Neural-network predictions for known or invented materials (not first-principles results):

Ba3F7HgO3Ta [Cmcm, #63], Ba/Hg site exchange, charge: 0 by ML-r²SCAN → energy cost of swapping two nearby atoms 1.69 eV
Mg2N6Ta2Zr [Pmna, #53], Mg/Zr site exchange, charge: 0 by ML-r²SCAN → energy cost of swapping two nearby atoms 0.17 eV